Estimated by a model fitted to DFT

Mo(110) [Im-3m] on AgAlTe2(110) [I-42d] was studied in ML-r2SCAN+rVV10 (remark: this method failed a lab check: work of separation), where its work of separation equals 2.01 J/m2.
Within ML-r2SCAN+rVV10, WS2(0001) [P6_3/mmc] on Bi2OS2(001) [P4/nmm] is found to have a work of separation of 0.36 J/m2.
Within ML-r2SCAN+rVV10, P63mc Ru7B3(0001) on F-43m GaP(111)B (remark: this method failed a lab check: work of separation) is found to have a work of separation of 3.89 J/m2.
Within ML-r2SCAN+rVV10, Sn(100) on SrO(001) (rock salt structure) (remark: this method failed a lab check: a work of adhesion's change between two substrates) is found to have a work of separation of 0.67 J/m2.
Hf5Si3(10-10) [P6_3/mcm] on HfSi2(021) [Cmcm] was studied in ML-r2SCAN+rVV10, where its work of separation equals 3.43 J/m2.
Within ML-r2SCAN+rVV10, P63/mmc BaAgP(10-10) on P63mc BeO(11-20) is found to have a work of separation of 0.4 J/m2.
Within ML-r2SCAN+rVV10, Zr5Te6(11-20) [P-3m1] on Nd2O2S(0001) [P-3m1] (remark: this method failed a lab check: work of separation) is found to have a work of separation of 1.11 J/m2.
Within ML-r2SCAN+rVV10, Cu2ZnGeTe4(001) [I-4] on GaSb(100) [F-43m] is found to have a work of separation of 1.46 J/m2.